Estimated by a model fitted to DFT

Calculations on the Co interstitial carrying total charge +2 in SiC (4H) with ML-predicted r2SCAN yield an energy barrier for diffusion (excluding formation) of 2.46 eV. With ML-r2SCAN, we obtain for Bi migration by the interstitial mechanism in Al2O3 in R-3c (corundum, charge +5) a migration barrier of 4.59 eV. Calculations on the +3 state of N_i in LaAlO3 in R-3c (rhombohedral) with ML-r2SCAN yield a migration barrier of 1.11 eV. Calculations on mobile interstitial O in charge state 0 in C (diamond-cubic) with ML-predicted r2SCAN yield an energy barrier for diffusion (excluding formation) of 3.34 eV. Calculations on diffusing Br interstitials [+1] in BN in F-43m (zinc-blende) with ML-estimated HSE06 yield an activation energy for migration of 2.78 eV. Calculations on Ca interstitial with charge +2 in GaSb in F-43m (zinc-blende) with ML-predicted r2SCAN yield an activation energy for migration of 1.21 eV. With ML-estimated r2SCAN, we obtain for the +2 state of mobile interstitial Ge in SnO2 (rutile) a diffusion barrier of 1 eV. With ML-predicted r2SCAN, we obtain for Ti_i [+2] in ZnS (zinc-blende) an activation energy for migration of 1.2 eV.